Properties predicted by machine learning for real and hypothetical materials (not simulated directly):

amorphous Se-S-Ga-As (24 at.% S, 15 at.% Ga and 10 at.% As, balance Se) / ML-r²SCAN+D3 (remark: a learned potential made the glass) / formation energy per atom -0.19 eV per atom
amorphous W-Ni-Al (38 at.% Ni and 9 at.% Al, balance W) / ML-r2SCAN meta-GGA (remark: a learned potential made the glass) / mass density 14.80 g cm⁻³